Surrogate-model predictions

ML-estimated r²SCAN+rVV10 gives Ag3PO4(110) grown on Na2S5(110) a separation work of 0.76 J m⁻². ML-estimated r²SCAN+rVV10 gives TiGe2(010) grown on PrN(100) (remark: this method failed a lab check: work of separation) a separation work of 1.25 J m⁻².